Estimates from a network trained on simulations for materials that may not exist:

When amorphous Zr₄₃Pd₃₄N₂₃ (at.%) is calculated with ML-r2SCAN (remark: a learned potential made the glass), the formation energy is -0.99 eV/atom.

We ran ML-HSE06+SOC on the In₀.₅Al₀.₃₁₂₅Ga₀.₁₈₇₅As/InₓAl₁₋ₓP (x = 0.875) heterojunction, pseudomorphic on GaP₀.₅Sb₀.₅(001) (remark: this method failed a lab check) and found that its hole barrier from the first layer into the second is 0.40 eV.

When Ba₃Mn₆Nb₄Si₃Pt₁₁ (space group Pmmm) is calculated with ML-r2SCAN, the phonon-limited resistivity at 300 K is 77 μΩ cm.

When amorphous Ga₁₇As₉Te₇₄ (at.%) is calculated with ML-HSE06 (remark: a learned potential made the glass), the estimated gap without tail states is 1.27 eV.

We ran ML-HSE06 on Ru2TiGa (space group Fm-3m) and found that its estimated band gap is 0.00 eV.

When the Gd_Na defect in WTaNaN₄ (space group P-1) is calculated with ML-HSE06 (remark: further charges may be stable; 4f levels left out), the transition level above valence band (+1/0) is 2.38 eV.

When the orthorhombic GdScO₃(001)/cubic PbTe(110) interface, fit 2 is calculated with ML-r²SCAN+rVV10 with HSE06 band edges (remark: 4f levels left out), the valence offset (film less substrate) is -2.34 eV.

When TbInTeO6 (space group P321) is calculated with ML-HSE06 (remark: 4f levels left out), the estimated band gap is 4.42 eV.

We ran ML-r2SCAN on CuScHf2N4 (space group P63/mmc) and found that its hole mass is 0.91 m_e.

We ran ML-r²SCAN+rVV10 on Fm-3m Ag(110) on I41/a SrMoO4(001) (remark: this method failed a lab check) and found that its work of separation is 0.57 J/m².

We ran ML-r²SCAN+D3 on amorphous Ge₁₂Sb₁₃Te₄₄Se₃₁ (at.%) (remark: a learned potential made the glass) and found that its estimated gap without tail states is 1.14 eV.

When the V_Na× defect in AlNa₂F₅ (space group Cmcm) (Na-rich) is calculated with ML-r2SCAN, the formation energy is 7.23 eV.

When Bi(0001)/Pt₂Si(100) is calculated with ML-r²SCAN+rVV10 (remark: this method failed a lab check), the work of separation is 1.27 J/m².

We ran ML-HSE06 on amorphous Ta42Al30Sb22Y6 oxide (remark: a learned potential made the glass) and found that its estimated gap with tail states is 4.69 eV.

We ran ML-r²SCAN+rVV10 with HSE06 band edges on an orthorhombic Pt₂Ge₃(100) contact on tetragonal SnO₂(100) (remark: this method failed a lab check) and found that its electron barrier is -0.23 eV.

We ran ML-r2SCAN on a Mo₂N/Ge(100) Schottky contact and found that its interface energy is 1.19 J/m².

When Ca3Cd on amorphous SiO2 is calculated with ML-r2SCAN (remark: a learned potential made the glass), the unrelaxed work of separation is 2.91 J/m².

When a Hf₃Rh₅/AlGaN₂(000-1) Schottky contact is calculated with ML-r2SCAN, the interface energy is 1.72 J/m².

We ran ML-r²SCAN+rVV10 on the NaCl-type PaN(111)/tetragonal KrF₂(112) interface (remark: this method failed a lab check) and found that its work of separation is 6.53 J/m².

When Sn₅Ga₃Zn₅B₂As₁₅(1 -1 0) (space group P-1) is calculated with ML-r2SCAN, the surface energy is 0.69 J/m².

When a ScSb/6H-SiC(000-1) Schottky contact is calculated with ML-r²SCAN with HSE06 band edges (remark: this method failed a lab check), the electron barrier is 1.54 eV.

We ran ML-r²SCAN+rVV10 with HSE06 band edges on ML α-In₂Se₃ (octahedral In down) on a Ta₂Se electrode (remark: this method failed a lab check) and found that its electron barrier is -0.44 eV.

We ran ML-r²SCAN with HSE06 band edges on B on Si's site in Ca2Si (space group Pnma) (remark: further charges may be stable) and found that its transition level above valence band (0/-1) is 0.42 eV.

When Rb₈I₄Br₃Cl (space group R-3m) is calculated with ML-HSE06, the estimated band gap is 4.96 eV.

When BeSrO₂ (space group I-42d) (temperature: 300) is calculated with ML-r2SCAN, the mean lattice thermal conductivity with one isotope of each element at 300 K by the Boltzmann equation in r2SCAN is 5.2 W/(m K).

When ZrNCl (space group Pmmn) is calculated with ML-r²SCAN+rVV10, the mean lattice thermal conductivity with one isotope of each element at 300 K by the Boltzmann equation in r2SCAN is 10.3 W/(m K).

When Mo(110)/TiSi(110) is calculated with ML-r²SCAN+rVV10 (remark: this method failed a lab check), the work of separation is 3.95 J/m².

We ran ML-r²SCAN+rVV10 with HSE06 band edges on the orthorhombic YF₃(101)/cubic MgSe₂(100) interface and found that its valence offset (film less substrate) is -5.75 eV.

When Ca₃PH₁₁C₃N(1 0 0) (space group Fd-3) (from the bulk band edges) is calculated with ML-r²SCAN+rVV10, the ionization energy is 3.61 eV.

We ran ML-r2SCAN on Y₃LiNa₂Se₆(1 0 -1) (space group C2/m) (from the bulk band edges) and found that its ionization energy is 5.32 eV.

We ran ML-r²SCAN with HSE06 band edges on the Pr_Sr defect in Ga₄SrP₄Se (space group R3m) (remark: further charges may be stable; 4f levels left out) and found that its transition level above valence band (+1/0) is 1.63 eV.

When C₂₄H₃₇AuCl₄O₁₀ (space group P-1) is calculated with ML-r²SCAN+rVV10, the hole mass is 11.1 m_e.